Ag5Mg4In in C2/m
functional: ML-DFT-r2SCAN
hyperbolic bandwidth: 0.00 eV

TiAsS in P4/nmm
functional: ML-DFT-r2SCAN
hyperbolic bandwidth: 0.21 eV